Surrogate-model predictions for known or invented materials.

[ML-DFT-r2SCAN] NaLiMgF4 [Imma]: energy of formation = -3.37 eV/atom
[ML-r2SCAN+rVV10] RbErS2 [P63/mmc]: mean electron mass = 0.54 m_e
[ML-r2SCAN+rVV10] monolayer ZrSe2 on Bi(01-12): unrelaxed work of separation = 0.37 J/m²
[ML-DFT-PBEsol] Cu4GeP2 [I4/mcm]: shear modulus = 37.3 GPa
[ML-DFT-r2SCAN] crystalline Pd3HfC4/HfO2 interface (remark: a learned potential made the glass; this method failed a lab check): effective work function = 4.23 eV
[ML-RPBE] KMg5Sn2 (0001) [R-3m]: adsorption energy of CO by RPBE = -0.21 eV
[ML-DFT-r2SCAN] Ba3ZnSb2O9 [P-3m1], at T = 300 K: isotopically pure lattice thermal conductivity = 4.2 W/(m K)
[ML-r2SCAN with HSE06 band edges] Pd3B/diamond(001) metal-semiconductor junction (remark: this method failed a lab check): electron barrier = 4.39 eV
[ML-r2SCAN+rVV10] tetragonal MnIr(110)/tetragonal MgF2(100) interface (remark: this method failed a lab check): work of separation = 0.66 J/m²
[ML-r2SCAN with HSE06's shift] glassy GeTeSe (atomic ratio Ge:Te:Se = 41:34:25) (remark: a learned potential made the glass; this method failed a lab check): estimated Tauc gap = 0.63 eV
[ML-r2SCAN+rVV10] Cr(110)/CuAlO2(01−12) stack (remark: this method failed a lab check): work of separation = 2.05 J/m²
[ML-r2SCAN+rVV10] PdI2O6 in bilayer form (remark: this method failed a lab check): work of separation = 0.803 J/m²
[ML-r2SCAN+rVV10] glassy Sn22.3Al6.2Ge5.8O65.6 (remark: a learned potential made the glass): density = 5.79 g/cm³
[ML-DFT-PBEsol] Nd2LiN2 [I4/mmm], (110) surface: work function = 2.29 eV
[ML-DFT-r2SCAN] Cd4In5Sb (211) [P4/m]: surface energy = 0.37 J/m2
[ML-r2SCAN+rVV10 with HSE06 band edges] indium monotelluride [P-6m2], V_In defect (remark: further charges may be stable): transition level above valence band (0/-1) = 0.00 eV
[ML-r2SCAN+rVV10] amorphous Zr53La19Si15Ba13 oxynitride with 16% N (remark: a learned potential made the glass): density = 5.26 g/cm³
[ML-DFT-r2SCAN] HgAs2O6 [P63/mcm]: mean lattice thermal conductivity with one isotope of each element at 300 K by the Boltzmann equation in r2SCAN = 9.6 W/(m K)
[ML-DFT-r2SCAN] BaPdO3 [C2/m]: shear modulus = 30.1 GPa
[ML-r2SCAN with hybrid band edges] Sc0.9Al0.1O1.5 in contact with SiGe (remark: a learned potential made the glass; this method failed a lab check): electron barrier = 2.10 eV
[ML-r2SCAN+rVV10] glassy Sr15Al14.5La6.8Zr6.4O52.1N5.2 (remark: a learned potential made the glass): formation energy = -3.18 eV/atom
[ML-DFT-r2SCAN] amorphous Ca69Ti31 (remark: a learned potential made the glass; the modulus is about 15% above a fully relaxed glass's): Young's modulus = 21.6 GPa
[ML-r2SCAN+rVV10 with HSE06 band edges] hexagonal Ru2B3(10-10) on paraelectric BaAl2O4(0001) (remark: this method failed a lab check): electron barrier = 1.81 eV
[ML-r2SCAN+rVV10] monolayer WSi2N4 on Td-MoTe2: unrelaxed work of separation = 0.27 J/m²